ML estimates (not first-principles results):

ML-r2SCAN+rVV10 gives melt-quenched amorphous Al2O3-La2O3-SiO2 (27.4 mol% La2O3 and 11.3 mol% SiO2, balance Al2O3) (remark: a learned potential made the glass) an E of 105 GPa.